| compound | space group | theory | DOS at EF [per eV per atom] |
|---|---|---|---|
| Y2Mn12Si7 | R-3m | ML-DFT (r2SCAN) | 0.551 |
| Pt9Cu5Ga7V12Sc3Ca7 | R-3m | ML-DFT (r2SCAN) | 0.463 |
| CoRh3S6 | P3m1 | ML-DFT (r2SCAN) | 0.341 |
| La3SeS2 | Immm | ML-DFT (r2SCAN) | 0.580 |